Estimates from a network trained on simulations for possibly hypothetical materials:

formula & method & remark & n-type Schottky barrier height [eV] \\
\hline
cubic RuAl(111) contact on tetragonal AgInS$_{2}$(101) & ML-r²SCAN+rVV10 with HSE06 band edges & this method failed a lab check & 0.18 \\
cubic Co$_{2}$MnGa(110) contact on monoclinic Nb$_{2}$O$_{5}$(001) & ML-r²SCAN+rVV10 with HSE06 band edges & this method failed a lab check & 0.51 \\